# Machine-learning estimates

[ML-DFT (r2SCAN)] Ca2 Ir3 Pt2 Sc2 [Imm2, No. 44]: elastic tensor component C66 = 55.2 GPa
[ML-DFT (r2SCAN)] Pd2 Ta1 Zn10 [Fmmm, No. 69]: position of the reflectivity dip = 443 nm